# Surrogate-model predictions for possibly hypothetical materials

We ran ML-optB86b-vdW on GeH2F2 in Pmn21 and found that its predicted bandgap is 4.86 eV.
We ran ML-r2SCAN+rVV10 with HSE06 band edges on Cmcm InVO4(001) on Pnma CsPbBr3(010) and found that its VBO (InVO₄ − CsPbBr₃) is -2.65 eV.
We ran ML-r2SCAN+U+rVV10 on FrNiBr₃ in P6₃/mmc and found that its effective mass (holes) is 2.34 m_0.
When ordered AuTe₀.₅Se₀.₅ in Cm is calculated with ML-DFT-HSE06, the predicted bandgap is 0.00 eV.